Calculated results with some random noise added

## α-quartz SiO2 in P3221, substitutional P on the Si site next to O at an interstitial site
approximate HSE06 results
complex binding energy for total charge 0: 1.45 eV

## HfO2 in Pca21, As migration by the interstitial mechanism, polar orthorhombic, charge +5
approximate HSE06 results
diffusion barrier (along [0 0 1]): 2.67 eV

## wurtzite GaN, 1NN complex of B on the Ga sublattice with the N interstitial
approximate HSE06 results
(+3/+2) level measured from the valence band maximum: 0.2 eV

## monoclinic ZrO2, 0 state of C on the O site paired with a O vacancy
approximate HSE06 results
activation energy for migration (along [0 1 0]): 2.53 eV

## 4H-SiC in P63mc, P substituting for C next to a single Cl atom replacing C
approximate HSE06 results
remark: Cl_C–P_C(+4) may not be converged
binding energy when E_F lies at the valence band's top: -1.32 eV

## beta-Ga2O3 in C2/m, Li in place of one Ga atom next to Ti on the Ga site
approximate HSE06 results
transition level above valence band (+1/0): 1.42 eV

## HfZrO4 in Pc, Al on Zr's site next to a vacancy of O, an ordered alloy
approximate HSE06 results
-1/-3 level below the conduction band minimum: 0.3 eV

## Al2O3, -1 state of interstitial As atoms, θ-phase
approximate HSE06 results
migration energy (along [0 1 0]): 0.69 eV

## bixbyite In2O3, Al on In's site next to Zr on In's site
approximate HSE06 results
binding energy when E_F lies at mid-gap: 0.14 eV